Estimated by a model fitted to DFT

cubic YB12(110) deposited on cubic RbH(110) | surrogate r²SCAN+rVV10 (remark: this method failed a lab check: work of separation) | W_sep: 1.1 J m⁻²
orthorhombic Ir2Si(001) deposited on cubic Cu3NbSe4(100) | surrogate r²SCAN+rVV10 (remark: this method failed a lab check: work of separation) | W_sep: 1.2 J m⁻²